Rough figures, taken from calculations and perturbed at random

crystal & case & functional & binding energy of the complex formed via Y_Hf(-1) + Y_Hf(-1) → Y_Hf–Y_Hf(-2) [eV] \\
\hline
monoclinic HfO2 & Y-on-Hf substitution next to substitutional Y on the Hf site & approximate HSE06 & -0.09 \\